amorphous Hf$_{0.61}$La$_{0.29}$Zr$_{0.05}$Al$_{0.05}$O$_{1.83}$
functional: ML-r2SCAN with HSE06's shift
remark: a learned potential made the glass; this method failed a lab check
predicted Tauc band gap: 5.48 eV

amorphous In$_{0.54}$Si$_{0.3}$Sn$_{0.11}$Ga$_{0.05}$O$_{1.7}$
functional: ML-r2SCAN with HSE06's shift
remark: a learned potential made the glass; this method failed a lab check
predicted Tauc band gap: 3.00 eV

amorphous Zn46W27Si16Sn11 oxide
functional: ML-r2SCAN with HSE06's shift
remark: a learned potential made the glass; this method failed a lab check
predicted Tauc band gap: 4.12 eV

amorphous Si$_{0.7}$B$_{0.25}$Ge$_{0.05}$O$_{1.88}$
functional: ML-r2SCAN with HSE06's shift
remark: a learned potential made the glass; this method failed a lab check
predicted Tauc band gap: 7.10 eV

amorphous As$_{0.68}$Sb$_{0.17}$Te$_{0.15}$
functional: ML-r2SCAN with HSE06's shift
remark: a learned potential made the glass; this method failed a lab check
predicted Tauc band gap: 0.50 eV

amorphous Si87W9Fe4 oxynitride with 40% N
functional: ML-r2SCAN with HSE06's shift
remark: a learned potential made the glass; this method failed a lab check
predicted Tauc band gap: 3.88 eV

amorphous Pb$_{0.54}$Nb$_{0.25}$Hf$_{0.17}$Bi$_{0.04}$O$_{1.56}$
functional: ML-r2SCAN with HSE06's shift
remark: a learned potential made the glass; this method failed a lab check
predicted Tauc band gap: 3.37 eV

amorphous Zr39Si32Al29 oxide
functional: ML-r2SCAN with HSE06's shift
remark: a learned potential made the glass; this method failed a lab check
predicted Tauc band gap: 5.52 eV

amorphous Se$_{0.52}$Ge$_{0.29}$Te$_{0.19}$
functional: ML-r2SCAN with HSE06's shift
remark: a learned potential made the glass; this method failed a lab check
predicted Tauc band gap: 1.21 eV

amorphous phosphorus oxynitride (PO$_{0.319}$N$_{1.454}$)
functional: ML-r2SCAN with HSE06's shift
remark: a learned potential made the glass; this method failed a lab check
predicted Tauc band gap: 5.15 eV

amorphous Sb$_{0.4}$Te$_{0.31}$Sn$_{0.17}$P$_{0.12}$
functional: ML-r2SCAN with HSE06's shift
remark: a learned potential made the glass; this method failed a lab check
predicted Tauc band gap: 0.27 eV

amorphous S$_{0.42}$Ge$_{0.3}$Te$_{0.23}$Si$_{0.05}$
functional: ML-r2SCAN with HSE06's shift
remark: a learned potential made the glass; this method failed a lab check
predicted Tauc band gap: 1.03 eV

amorphous Ti61Hf37Ta2 oxide
functional: ML-r2SCAN with HSE06's shift
remark: a learned potential made the glass; this method failed a lab check
predicted Tauc band gap: 4.13 eV

amorphous Al$_{0.32}$Ca$_{0.29}$Ge$_{0.23}$Si$_{0.16}$O$_{1.55}$
functional: ML-r2SCAN with HSE06's shift
remark: a learned potential made the glass; this method failed a lab check
predicted Tauc band gap: 5.17 eV

amorphous yttrium aluminum germanium oxynitride (Y$_{0.61}$Al$_{0.23}$Ge$_{0.16}$O$_{1.016}$N$_{0.376}$)
functional: ML-r2SCAN with HSE06's shift
remark: a learned potential made the glass; this method failed a lab check
predicted Tauc band gap: 3.91 eV

amorphous Te-Ga (25 at.% Ga, balance Te)
functional: ML-r2SCAN with HSE06's shift
remark: a learned potential made the glass; this method failed a lab check
predicted Tauc band gap: 0.72 eV

amorphous In36As11Ge10Te43
functional: ML-r2SCAN with HSE06's shift
remark: a learned potential made the glass; this method failed a lab check
predicted Tauc band gap: 0.48 eV

amorphous Se$_{0.68}$Ge$_{0.26}$Ga$_{0.06}$
functional: ML-r2SCAN with HSE06's shift
remark: a learned potential made the glass; this method failed a lab check
predicted Tauc band gap: 1.60 eV

amorphous Si$_{0.69}$La$_{0.14}$Al$_{0.09}$Mg$_{0.08}$O$_{1.81}$
functional: ML-r2SCAN with HSE06's shift
remark: a learned potential made the glass; this method failed a lab check
predicted Tauc band gap: 6.67 eV

amorphous Cr60Pt40 oxide
functional: ML-r2SCAN with HSE06's shift
remark: a learned potential made the glass; this method failed a lab check
predicted Tauc band gap: 3.51 eV

amorphous La$_{0.55}$Lu$_{0.26}$Al$_{0.19}$O$_x$
functional: ML-r2SCAN with HSE06's shift
remark: a learned potential made the glass; this method failed a lab check
predicted Tauc band gap: 5.20 eV

amorphous germanium silicon oxynitride (Ge$_{0.51}$Si$_{0.49}$O$_{0.858}$N$_{0.761}$)
functional: ML-r2SCAN with HSE06's shift
remark: a learned potential made the glass; this method failed a lab check
predicted Tauc band gap: 3.95 eV

amorphous Si94Ti6 oxynitride with 77% N
functional: ML-r2SCAN with HSE06's shift
remark: a learned potential made the glass; this method failed a lab check
predicted Tauc band gap: 3.53 eV

amorphous Te$_{0.43}$Sb$_{0.36}$Se$_{0.21}$
functional: ML-r2SCAN with HSE06's shift
remark: a learned potential made the glass; this method failed a lab check
predicted Tauc band gap: 0.80 eV

amorphous Ge12As11La71Se6
functional: ML-r2SCAN with HSE06's shift
remark: a learned potential made the glass; this method failed a lab check
predicted Tauc band gap: 2.21 eV

amorphous Zr23As23S27Se27
functional: ML-r2SCAN with HSE06's shift
remark: a learned potential made the glass; this method failed a lab check
predicted Tauc band gap: 1.69 eV

amorphous Fe70Nb30 oxide
functional: ML-r2SCAN with HSE06's shift
remark: a learned potential made the glass; this method failed a lab check
predicted Tauc band gap: 3.95 eV

amorphous lanthanum zirconium oxynitride (La$_{0.67}$Zr$_{0.33}$O$_{1.013}$N$_{0.434}$)
functional: ML-r2SCAN with HSE06's shift
remark: a learned potential made the glass; this method failed a lab check
predicted Tauc band gap: 3.21 eV

amorphous Sc$_{0.38}$Ti$_{0.24}$Zr$_{0.23}$Mg$_{0.15}$O$_{1.66}$
functional: ML-r2SCAN with HSE06's shift
remark: a learned potential made the glass; this method failed a lab check
predicted Tauc band gap: 4.51 eV

amorphous Te$_{0.67}$Se$_{0.17}$Ge$_{0.16}$
functional: ML-r2SCAN with HSE06's shift
remark: a learned potential made the glass; this method failed a lab check
predicted Tauc band gap: 0.71 eV

amorphous hafnium gallium silicon oxynitride (Hf$_{0.47}$Ga$_{0.3}$Si$_{0.23}$O$_{0.457}$N$_{0.928}$)
functional: ML-r2SCAN with HSE06's shift
remark: a learned potential made the glass; this method failed a lab check
predicted Tauc band gap: 3.36 eV

amorphous S95B5 oxynitride with 32% N
functional: ML-r2SCAN with HSE06's shift
remark: a learned potential made the glass; this method failed a lab check
predicted Tauc band gap: 4.28 eV